- P63/mmc MoSe2(0001) on I222 Ag2BaSnSe4(010): ML-r²SCAN+rVV10 with HSE06 band edges valence band step from Ag₂BaSnSe₄ to MoSe₂ -0.3 eV
- Ru₅Mg₂SiP₂ in P4/mbm, tetragonal: ML-r²SCAN ωp 3.7 eV
- MnCs₂Cl₅ in P4/mmm, tetragonal: ML-r²SCAN+U+rVV10 hole effective mass mh* 1.9 mₑ
- a-S-Ge (10 at.% Ge, balance S): an ML model of a learned potential density 2.1 g/cm³
- Pt₂RuTi₈ in C2/m, monoclinic: ML-r²SCAN formation energy from the elements -0.6 eV atom⁻¹
- Hf3Fe2Ni6O14 in Cc: ML-r²SCAN+U formation energy from the elements -2.2 eV atom⁻¹
- a-(SiO₂)₀.₆₂₃(B₂O₃)₀.₁₉₈(ZnO)₀.₁₈: ML-r²SCAN (remark: a learned potential made the glass) low-frequency dielectric constant 4.6
- a-SiO₂/a-HfO₂ heterostructure with a ternary oxide interlayer of 75 cation% P and 25 cation% Ra: ML-r²SCAN (remark: a learned potential made the glass; this method failed a lab check; the HfO2 is largely crystalline) gate threshold voltage shift -0.76 V